Surrogate-model predictions

{"formula": "PtSe2(0001) (P-3m1) covered by MoSi2(001) (I4/mmm)", "xc": "ML-estimated r2SCAN+rVV10", "ideal work of separation [J/m2]": 0.92}
{"formula": "R-3m HgIn(01-12) on P-62m Pd2Si(11-21)", "xc": "ML-estimated r2SCAN+rVV10", "ideal work of separation [J/m2]": 1.81}
{"formula": "Pd(110) (Fm-3m) covered by PtAl(110) (P213)", "xc": "ML-estimated r2SCAN+rVV10", "ideal work of separation [J/m2]": 4.43}
{"formula": "Ti5Si3(10-11) (P63/mcm) covered by NbB(010) (Cmcm)", "xc": "ML-estimated r2SCAN+rVV10", "ideal work of separation [J/m2]": 4.72}